Surrogate-model predictions (not first-principles results):

Calculations on the Mn_S + S_Mn antisite pair in BaMnSc2S5 [Pbam] (charge: 0) with ML-r2SCAN+rVV10 yield a site-exchange energy for two neighboring atoms of 5.71 eV.
With ML-r2SCAN on a learned potential's paths, we obtain for Co migration by the interstitial mechanism in Co4Ga3Ge [Pmmm] (path: the easiest) a diffusion energy barrier of 0.30 eV.